These calculated values have been blurred a little, so none is exact

crystal; space group; system; method; remark; result
HfZrO4; Pc; Ga on Hf's site next to Si on Hf's site, an ordered alloy; approximate HSE06; some electrons of Ga_Hf–Si_Hf(-3) may be the host's own; transition level (-/3-) above E_v 5.19 eV
quartz (silicon dioxide); P3_221, #154; (Al_Si + S_O) complex; approximate HSE06; Al_Si–S_O(+3) may not be converged; triple donor level (3+/2+) above E_v 1.32 eV